A fitted model's guesses.

With ML-r2SCAN+rVV10 with HSE06 band edges, we obtain for Te incorporated on the As sublattice in BaMg₂As₂ [P-3m1] (remark: further charges may be stable) a donor level (+/0) above Ev of 1.7 eV.
Calculations on a neutral missing Tl atom in Ti₆TlIn₄Pd₂ [I4/mcm] (in the thallium-rich limit) with ML-DFT (r2SCAN) yield an E_form of 1.9 eV.